OK so SmAgSn [P-6m2] has an ML-estimated cell parameter a of 4.709 ångströms.
Room-temperature ML-estimated heat conductivity of Zn$_{0.01}$Ba$_{0.99}$AgB$_{3}$S$_{6}$: 0.0066 W/(cm K)
As$_{4}$Ba$_{3}$S$_{16}$Yb$_{2}$ is described by an ML-estimated band gap of 3.1 electron-volts.
Room-temperature ML-estimated ΔH_f of RbPF6: -3.00 eV/atom